Estimated by a model fitted to DFT

Pm-3m Ni3Si(100) on I41/amd Mo2N(001) by ML-r²SCAN+rVV10 -> work of separation W$_{sep}$ 3.95 J m-2
PdSi (101) (Pnma) grown on Sr$_{2}$Ge (001) (Pnma) by ML-r²SCAN+rVV10 (remark: this method failed a lab check: work of separation) -> work of separation W$_{sep}$ 1.67 J m-2